Values estimated by a neural network:

a-P$_{0.64}$Si$_{0.23}$La$_{0.13}$O$_{2.255}$ was studied in ML-r2SCAN with HSE06's shift (remark: a learned potential made the glass; this method failed a lab check), where its estimated Tauc optical gap equals 6.93 eV.

a-ZrYSiO$_{x}$N$_{y}$ (Zr:Y:Si = 72:21:7, O:N = 58:42) was studied in ML-r2SCAN with HSE06's shift (remark: a learned potential made the glass; this method failed a lab check), where its estimated Tauc optical gap equals 3.27 eV.

amorphous Ge24Se52Te24 was studied in ML-r2SCAN with HSE06's shift (remark: a learned potential made the glass; this method failed a lab check), where its estimated Tauc optical gap equals 1.23 eV.

Within ML-r2SCAN with HSE06's shift, a-Ta$_{0.64}$Sr$_{0.36}$O$_{1.96}$ (remark: a learned potential made the glass; this method failed a lab check) is found to have an estimated Tauc optical gap of 5.00 eV.

Within ML-r2SCAN with HSE06's shift, a-Si$_{0.55}$Mg$_{0.33}$La$_{0.07}$K$_{0.05}$O$_{1.56}$ (remark: a learned potential made the glass; this method failed a lab check) is found to have an estimated Tauc optical gap of 6.51 eV.

Within ML-r2SCAN with HSE06's shift, amorphous Si66Ni34 oxynitride with 6% N (remark: a learned potential made the glass; this method failed a lab check) is found to have an estimated Tauc optical gap of 5.02 eV.

Within ML-r2SCAN with HSE06's shift, a-Sn$_{0.48}$Al$_{0.24}$Ga$_{0.17}$Zn$_{0.11}$O$_{1.685}$ (remark: a learned potential made the glass; this method failed a lab check) is found to have an estimated Tauc optical gap of 2.77 eV.

Within ML-r2SCAN with HSE06's shift, a-Hf$_{0.41}$Al$_{0.38}$Si$_{0.21}$O$_{1.81}$ (remark: a learned potential made the glass; this method failed a lab check) is found to have an estimated Tauc optical gap of 5.89 eV.

Within ML-r2SCAN with HSE06's shift, a-SiLaO$_{x}$N$_{y}$ (Si:La = 56:44, O:N = 52:48) (remark: a learned potential made the glass; this method failed a lab check) is found to have an estimated Tauc optical gap of 4.04 eV.

a-B$_{0.76}$La$_{0.24}$O$_{1.5}$ was studied in ML-r2SCAN with HSE06's shift (remark: a learned potential made the glass; this method failed a lab check), where its estimated Tauc optical gap equals 6.69 eV.

Within ML-r2SCAN with HSE06's shift, a-Si$_{0.19}$Sb$_{0.57}$Te$_{0.24}$ (remark: a learned potential made the glass; this method failed a lab check) is found to have an estimated Tauc optical gap of 0.32 eV.

Within ML-r2SCAN with HSE06's shift, amorphous Hf45Si27Nb21Sn7 oxide (remark: a learned potential made the glass; this method failed a lab check) is found to have an estimated Tauc optical gap of 4.47 eV.

a-Fe$_{0.06}$Se$_{0.94}$ was studied in ML-r2SCAN with HSE06's shift (remark: a learned potential made the glass; this method failed a lab check), where its estimated Tauc optical gap equals 1.41 eV.

a-Sn$_{0.06}$As$_{0.19}$Se$_{0.75}$ was studied in ML-r2SCAN with HSE06's shift (remark: a learned potential made the glass; this method failed a lab check), where its estimated Tauc optical gap equals 1.44 eV.

Within ML-r2SCAN with HSE06's shift, a-Sc$_{0.58}$Zr$_{0.38}$Si$_{0.04}$O$_{1.71}$ (remark: a learned potential made the glass; this method failed a lab check) is found to have an estimated Tauc optical gap of 5.28 eV.

Within ML-r2SCAN with HSE06's shift, a-P$_{0.5}$Hf$_{0.5}$O$_{2.25}$ (remark: a learned potential made the glass; this method failed a lab check) is found to have an estimated Tauc optical gap of 6.25 eV.